Learned estimates of DFT results for materials that may not exist (not calculations).

crystal & space group & case & functional & remark & result \\
\hline
BaMgF4 & Cmc21 & Cr on Mg's site, in the growth that favours it most & ML-r²SCAN with HSE06 band edges & further charges may be stable & formation energy with Fermi level in mid gap -0.3 eV \\
As₃Mn₄ & C2/m & - & ML-r2SCAN meta-GGA & - & estimated band gap 0.0 eV \\
As₂FeSi & P6₃/mmc & - & ML-r2SCAN meta-GGA & - & formation energy 0.0 eV/atom \\
LiPSe2 & P21/c & - & ML-r²SCAN+rVV10 & - & estimated band gap 1.1 eV \\
O₄₈Te₁₁UW₄ & P-1 & - & ML-HSE06 hybrid DFT & - & estimated band gap 2.9 eV \\
magnesium sulphide & R3m & vanadium substitutional on magnesium & ML-HSE06 hybrid DFT & further charges may be stable & transition level above valence band (+1/0) 2.3 eV \\
SrHfO3/KNbO3 on BaSnO3(001) & - & - & an ML model of a dielectric-dependent hybrid + spin-orbit coupling & this method failed a lab check & hole barrier from the first layer into the second -0.7 eV \\
C₃Zr₄ & R-3m & - & ML-DFT (PBEsol) & - & resistivity at 300 K 24 μΩ cm \\
Ca3In4O9 & R32 & - & ML-HSE06 hybrid DFT & - & electronic permittivity 3.7 \\
pyrochlore gadolinium hafnate & - & - & ML-r²SCAN+U & - & bulk modulus 182 GPa \\
Hf on 3C-SiC(110) & - & - & ML-r2SCAN meta-GGA & - & interface energy 0.6 J/m² \\
C₁₂H₈CdN₄O₂ & P2₁/c & V_N & ML-r²SCAN+rVV10 with HSE06 band edges & further charges may be stable & transition level above valence band (0/-1) 3.0 eV \\
ZrTa2B5IrRh & Fmmm & (311) surface & ML-r2SCAN meta-GGA & - & work function 4.5 eV \\
Al₂O₁₂Si₄ & P-1 & Fᵢ & an ML model of the study of a defect (r²SCAN+rVV10, against HSE06's band edges) & further charges may be stable & defect's formation energy in mid-gap, under the growth that favours it 0.6 eV \\
Ag₃KSe₂ & Fd-3m & - & ML-r2SCAN meta-GGA & - & hole mass 1.0 m_e \\
Cd₄S₇ & R3 & - & ML-HSE06 hybrid DFT & - & electronic permittivity 6.0 \\
HfInRh₂ & C2/m & (111)-oriented surface & ML-r2SCAN meta-GGA & - & surface energy 1.8 J/m2 \\
CrHoSn₄ & Pbam & (100)-oriented surface & ML-r²SCAN+rVV10 & - & work function 4.3 eV \\
BeS₄Zn₃ & I-42m & Co_Zn & ML-HSE06 hybrid DFT & further charges may be stable & transition level above valence band (0/-1) 2.9 eV \\
aluminium antimonide & P6₃mc & Alᵢ, optimal growth conditions for forming the defect & ML-r²SCAN with HSE06 band edges & further charges may be stable & formation energy with Fermi level in mid gap 2.1 eV \\
Mg₄N₄V & P-1 & Vac_V & ML-r²SCAN with HSE06 band edges & further charges may be stable & transition level above valence band (0/-1) 0.9 eV \\
ScMoN2 & P3m1 & (11-20) surface & ML-r2SCAN meta-GGA & - & work function 3.3 eV \\
amorphous Ni₅B₁₂C₆₀H₂₃ (at.%, density 2.918 g/cm³) & - & - & ML-r2SCAN meta-GGA & a learned potential made the glass & static dielectric constant 11 \\
ReSi₁₀W₄ & I4/mmm & (114)-oriented surface & ML-r2SCAN meta-GGA & - & surface energy 2.4 J/m2 \\